Neural-network predictions for materials that may not exist (not first-principles results)

[ML-DFT-r2SCAN] Ni7Tl2Sc7P3S9 (R3m, no. 160): single-crystal elastic constant C11 = 148 GPa
[ML-DFT-r2SCAN] InZn2Pd5 (I4/mmm, no. 139): single-crystal elastic constant C11 = 221 GPa
[ML-DFT-r2SCAN] ordered CaIr2In0.5Al1.5 (P-4m2, no. 115): single-crystal elastic constant C11 = 169 GPa
[ML-DFT-r2SCAN] Pd4BaGe4 (I4/m, no. 87): single-crystal elastic constant C11 = 123 GPa
[ML-DFT-r2SCAN] Rh3Ga11Nb9Mn24Sm3 (P3m1, no. 156): single-crystal elastic constant C11 = 209 GPa
[ML-DFT-r2SCAN] Ga4B39N32 (P-3m1, no. 164): single-crystal elastic constant C11 = 451 GPa
[ML-DFT-r2SCAN] Sn6CoTe3N2 (P4/mmm, no. 123): single-crystal elastic constant C11 = 114 GPa
[ML-DFT-r2SCAN] V6Sc2SiO20 (Pmn2_1, no. 31): single-crystal elastic constant C11 = 94 GPa
[ML-DFT-r2SCAN] Mg3Ni2Au (P4/mmm): single-crystal elastic constant C11 = 126 GPa
[ML-DFT-r2SCAN] Rh5KGe2 (Immm, no. 71): single-crystal elastic constant C11 = 179 GPa
[ML-r2SCAN+rVV10] AuCaSb (P6_3/mmc, no. 194): single-crystal elastic constant C11 = 146 GPa
[ML-DFT-r2SCAN] InPt4Ac (F-43m, no. 216): single-crystal elastic constant C11 = 200 GPa
[ML-DFT-r2SCAN] Ho12Mn2Cd5Ga5 (Immm): single-crystal elastic constant C11 = 111 GPa
[ML-DFT-r2SCAN] Hf2Zr12Co9GeIr5 (P4/mmm, no. 123): single-crystal elastic constant C11 = 259 GPa
[ML-DFT-r2SCAN] Be2Gd2GeO7 (P-42_1m, no. 113): single-crystal elastic constant C11 = 285 GPa
[ML-DFT-r2SCAN] ScCrMn (I212121): single-crystal elastic constant C11 = 124 GPa